{"formula": "Sr3Al2P4", "sg": "Pnnm", "case": "interstitial P, in the growth that favours it most", "xc": "ML-r2SCAN+rVV10 with HSE06 band edges", "remark": "further charges may be stable", "midgap formation energy [eV]": 1.46}
{"formula": "cerium thioborate", "sg": "Pna2_1, orthorhombic", "case": "antisite S on the Ce sublattice, growth conditions most conducive to defect formation", "xc": "ML-r2SCAN+rVV10 with HSE06 band edges", "remark": "further charges may be stable", "midgap formation energy [eV]": 1.60}
{"formula": "UTl4O5", "sg": "I4/m, tetragonal", "case": "Cl substituting for O", "xc": "an ML model of the study of a defect (r2SCAN, against HSE06's band edges)", "remark": "further charges may be stable", "mid-gap defect formation energy in the most favourable chemical-potential limit [eV]": 1.33}
{"formula": "InYSe2", "sg": "R3m, rhombohedral", "case": "In self-interstitial, growth conditions most conducive to defect formation", "xc": "ML-r2SCAN+rVV10 with HSE06 band edges", "remark": "further charges may be stable", "midgap formation energy [eV]": 1.02}
{"formula": "La4AgF13", "sg": "I-4, tetragonal", "case": "vacant F site, growth conditions most conducive to defect formation", "xc": "ML-r2SCAN with HSE06 band edges", "remark": "further charges may be stable", "midgap formation energy [eV]": 1.93}
{"formula": "Gd7LaB4O18", "sg": "Pmc2_1, orthorhombic", "case": "La self-interstitial, growth conditions most conducive to defect formation", "xc": "ML-r2SCAN with HSE06 band edges", "remark": "further charges may be stable", "midgap formation energy [eV]": 3.16}
{"formula": "Zn4Te3Se", "sg": "P-43m", "case": "interstitial H", "xc": "an ML model of the study of a defect (r2SCAN+rVV10, against HSE06's band edges)", "remark": "further charges may be stable", "mid-gap defect formation energy in the most favourable chemical-potential limit [eV]": 2.13}
{"formula": "CdS", "sg": "P3221", "case": "F on S's site", "xc": "an ML model of the study of a defect (r2SCAN+rVV10, against HSE06's band edges)", "remark": "further charges may be stable", "mid-gap defect formation energy in the most favourable chemical-potential limit [eV]": 0.22}
{"formula": "RhGeSbO6", "sg": "P-31c, trigonal", "case": "Si substituting for Ge, growth conditions most conducive to defect formation", "xc": "ML-r2SCAN with HSE06 band edges", "remark": "further charges may be stable", "midgap formation energy [eV]": 0.72}
{"formula": "NpBaRb2S4", "sg": "P2/m, monoclinic", "case": "vacant Np site, growth conditions most conducive to defect formation", "xc": "ML-r2SCAN with HSE06 band edges", "remark": "further charges may be stable", "midgap formation energy [eV]": 2.96}
{"formula": "In2Be3Se6", "sg": "R3, rhombohedral", "case": "antisite Se on the Be sublattice, growth conditions most conducive to defect formation", "xc": "ML-r2SCAN+rVV10 with HSE06 band edges", "remark": "further charges may be stable", "midgap formation energy [eV]": 1.54}
{"formula": "BaGeTeO6", "sg": "P312, trigonal", "case": "Sb substituting for Ge, growth conditions most conducive to defect formation", "xc": "ML-r2SCAN with HSE06 band edges", "remark": "further charges may be stable", "midgap formation energy [eV]": -0.39}
{"formula": "Ti4SrBa3O12", "sg": "I4mm, tetragonal", "case": "Nb substituting for Ti", "xc": "an ML model of the study of a defect (r2SCAN, against HSE06's band edges)", "remark": "further charges may be stable", "mid-gap defect formation energy in the most favourable chemical-potential limit [eV]": -0.80}
{"formula": "V2O9Se2", "sg": "P2_1/c, monoclinic", "case": "Cl substituting for O, growth conditions most conducive to defect formation", "xc": "ML-r2SCAN+rVV10 with HSE06 band edges", "remark": "further charges may be stable", "midgap formation energy [eV]": 0.73}
{"formula": "Sr2NbN3", "sg": "C2/c", "case": "Cr on Nb's site, in the growth that favours it most", "xc": "ML-r2SCAN with HSE06 band edges", "remark": "further charges may be stable", "midgap formation energy [eV]": -0.15}
{"formula": "Mg3BeTe4", "sg": "Pmn21", "case": "Al on Mg's site, in the growth that favours it most", "xc": "ML-r2SCAN with HSE06 band edges", "remark": "further charges may be stable", "midgap formation energy [eV]": 0.38}